Estimates for ideal, clean interfaces

{"formula": "MgAu(111)/PtTe(0001) interface", "xc": "estimated r2SCAN+rVV10", "work of separation [J/m²]": 1.06}
{"formula": "Pa-3 MgSe2(100) on P63/m PrBr3(11-20)", "xc": "estimated r2SCAN+rVV10", "work of separation [J/m²]": 0.22}
{"formula": "Ag(100)/HoAuSn(110) interface", "xc": "estimated r2SCAN+rVV10", "remark": "this method failed a lab check: work of separation", "work of separation [J/m²]": 1.91}
{"formula": "Pm-3m LaB6(111) on P63/mmc Zr(0001)", "xc": "estimated r2SCAN+rVV10", "work of separation [J/m²]": 3.35}
{"formula": "C-terminated Ti₃AlC(111) with a Cr(110) overlayer", "xc": "estimated r2SCAN+rVV10", "remark": "this method has passed no lab check, and failed one on pairs that react", "work of separation [J/m²]": 4.72}
{"formula": "PdCu₃(100)/Ta₅B₆(010) interface", "xc": "estimated r2SCAN+rVV10", "work of separation [J/m²]": 5.05}
{"formula": "CoAl(110) on Mo2C(110) (ζ-Fe2N structure)", "xc": "estimated r2SCAN+rVV10", "remark": "this method has passed no lab check, and failed one on pairs that react", "work of separation [J/m²]": 3.88}
{"formula": "F-43m NbRuSb(100) on Pnnm RuSb2(010)", "xc": "estimated r2SCAN+rVV10", "work of separation [J/m²]": 2.04}
{"formula": "WN(0001)/InP(111)A interface", "xc": "estimated r2SCAN+rVV10", "remark": "this method failed a lab check: work of separation", "work of separation [J/m²]": 3.8}
{"formula": "Nb₃B₂(100)/Y₂SiO₅(101̄) interface", "xc": "estimated r2SCAN+rVV10", "remark": "this method failed a lab check: work of separation", "work of separation [J/m²]": 1.89}
{"formula": "Zr(101̄1)/ZnSnSb₂(110) interface", "xc": "estimated r2SCAN+rVV10", "remark": "this method failed a lab check: work of separation", "work of separation [J/m²]": 2.37}
{"formula": "Hf₂Si(211)/TiTc(110) interface", "xc": "estimated r2SCAN+rVV10", "work of separation [J/m²]": 4.6}
{"formula": "Zn(0001) on CoSi(001) (FeSi structure)", "xc": "estimated r2SCAN+rVV10", "remark": "this method has passed no lab check, and failed one on pairs that react", "work of separation [J/m²]": 2.1}
{"formula": "LaCuOSe(100)/KYS₂(101̄4) interface", "xc": "estimated r2SCAN+rVV10", "work of separation [J/m²]": 1.02}
{"formula": "Cr₃C₂(001)/YCrO₃(100) interface", "xc": "estimated r2SCAN+rVV10", "remark": "this method failed a lab check: work of separation", "work of separation [J/m²]": 2.48}
{"formula": "LaTe(100)/NiO(100) interface", "xc": "estimated r2SCAN+rVV10", "remark": "this method failed a lab check: work of separation", "work of separation [J/m²]": 0.77}